Estimates from a network trained on simulations for known or invented materials:

ML-HSE06 predicts that NaUSiO5 (space group C2/c) has a predicted band gap of 4.01 eV.
ML-r2SCAN predicts that the (100) surface of K3TlTiO2F4 (space group Cm) (from the bulk band edges) has an ionization potential of 4.06 eV.
ML-r2SCAN+rVV10 predicts that Ho3NSe3 (space group C2/c) has a mean lattice thermal conductivity with one isotope of each element at 300 K by the Boltzmann equation in r2SCAN of 2.32 W/(m K).
ML-r2SCAN gives amorphous ZrO2 with a largely disordered Hf3Cr overlayer (remark: a learned potential made the glass; this method failed a lab check) an effective work function of 3.61 eV.
ML-r2SCAN gives YMn2H6 (space group P4) a static dielectric constant of 19.6.
ML-r2SCAN with HSE06's shift predicts that melt-quenched amorphous (Ta2O5)0.562(Bi2O3)0.343(TiO2)0.095 (remark: a learned potential made the glass; this method failed a lab check) has a predicted Tauc gap of 4.13 eV.
an ML model of the study of adsorption in HSE06 (starting from r2SCAN+rVV10's structures) predicts that Ni2ZrO4 (001) (space group I4/mmm) has an adsorption energy of CO by HSE06 of -0.47 eV.
ML-HSE06 gives SiSn3Se5 (space group P21) a predicted band gap of 1.54 eV.